# Properties predicted by machine learning for known or invented materials (not calculations)

| Formula | Space group | System | Theory | Remark | (0/−1) CTL above the VBM [eV] |
|---|---|---|---|---|---|
| orthorhombic Cu₂HgGeS₄ | Pmn2₁ | nitrogen incorporated on the sulfur sublattice | ML-r2SCAN with HSE06 band edges | further charges may be stable | 0.26 |